ML-r2SCAN+rVV10 predicts that PtTe2 monolayer in contact with TaSe2 has a unrelaxed work of separation of 0.34 J/m².

ML-r2SCAN+rVV10 predicts that WSi2N4 monolayer in contact with ZrSiTe has a unrelaxed work of separation of 0.29 J/m².